These calculated values have been blurred a little, so none is exact.

What does approximate r2SCAN+rVV10 with HSE06 band edges give for the valence band offset Ev(HfS3) − Ev(GeI2) of a GeI2/HfS3 heterobilayer (remark: this method failed a lab check: barrier for holes)? about -0.15 eV.
With approximate r2SCAN+rVV10, the work of separation (WoS) for the HoMg(110) [Pm-3m]/BaAgSb(0001) [P6_3/mmc] interface (remark: this method failed a lab check: work of separation) is 0.3 J/m².
The approximate r²SCAN functional places the interfacial interstitial energy relative to the main interface site for interstitial Cl at the Al0.5Ga0.5As/GaAs(001) interface (incorporated dose: 1.56x10^14 at/cm2) at 0.04 eV.
Estimated unrelaxed work of adhesion for 1L-MoTe2 in contact with Ta(100) (remark: the sheet didn't stay whole) (approximate r2SCAN+rVV10): 1.76 J/m².
Modelling Al migration by the vacancy mechanism in CdTe (F-43m, zinc-blende, on Cd's site, paired with a vacancy of Cd, charge -1) with approximate HSE06, one finds that the peak energy of the highest guest-atom jump is about 1.8 eV.
Within the approximate HSE06 + spin-orbit coupling approximation, the shift in the Schottky barrier for electrons for In for Si in plane 2 (site 2, with 1 Ti and 4 Si as neighbours) at a contact of amorphous Ti0.50Si0.50 on Si, sample 7 takes the value 0.16 eV.
Entry for oxygen-vacancy-assisted migration of oxygen-site nitrogen in rhombohedral lithium metatantalate (q=+1): approximate r²SCAN peak energy of the highest guest-atom jump = about 2.16 eV.
Approximate HSE06 | S in place of As or P at the interface of In0.5Ga0.5As on InP(001) (1.43×10¹⁴ per cm²) | interfacial segregation energy relative to bulk In0.5Ga0.5As | about -0.1 eV
What does approximate r2SCAN+rVV10 with HSE06 band edges give for the valence band offset Ev(ZrSSe) − Ev(ZrSeS) of a ZrSeS/ZrSSe heterobilayer (remark: this method failed a lab check: barrier for holes)? -0.3 eV.
Within the approximate r2SCAN (VASP, relaxed) approximation, the segregation energy relative to the bulk for B-doped a-Ti0.50(Si,Ge)0.50/Si0.5Ge0.5 contact sample 3 (dopant on Si site 1, layer 2, neighbors: 4 Si) takes the value 0.0 eV.
Q: What is the approximate PBE0 charge-state transition level (2−/3−) referenced to the VBM for substitutional silicon on the zirconium site paired with substitutional titanium on the zirconium site in monoclinic zirconium(IV) oxide (P2_1/c, monoclinic) (remark: some electrons of Si_Zr–Ti_Zr(-2) may be the host's own; some electrons of Si_Zr–Ti_Zr(-3) may be the host's own)? A: 5.03 eV.
The approximate HSE06 functional places the energy barrier for three-dimensional migration for diffusion of interstitial tungsten in garnet Y3Al5O12 (q=+2, unpaired electrons: 2) at about 1.27 eV.
The predicted Eb for Fermi level in the middle of the gap (positive = bound) for substitutional aluminum on the hafnium site paired with substitutional aluminum on the hafnium site in hafnium zirconate (HfZrO4) (Pc, monoclinic, ordered alloy), using approximate HSE06, is 0.23 eV.
The approximate r2SCAN+rVV10 with HSE06 band edges result for the valence band offset Ev(Cu2ZnGeTe4) − Ev(Cu2CdGeSe4) of Cu2CdGeSe4(001) [I-42m] covered by Cu2ZnGeTe4(001) [I-4] is -0.09 eV.
The short answer is that the approximate r2SCAN+rVV10 with HSE06 band edges conduction band offset Ec(PbI2) − Ec(HfS2) for PbI2 on HfS2 is 1.04 eV.
Approximate r2SCAN+rVV10 with HSE06 band edges | a PtS2/WSe2 heterobilayer (remark: this method failed a lab check: barrier for holes) | valence band offset Ev(WSe2) − Ev(PtS2) | 1.78 eV
Our approximate r2SCAN+rVV10 with HSE06 band edges estimate of the valence band offset Ev(PbCl2) − Ev(Ba2SnO4) for Pnma PbCl2(100) on I4/mmm Ba2SnO4(001) is about -0.42 eV.
The approximate HSE06 functional places the E_seg (from bulk Ge) for the Ge/Si(110) heterojunction with Bi on an interfacial Ge or Si site (incorporated dose: 1.59x10^14 at/cm2) at about 0.00 eV.
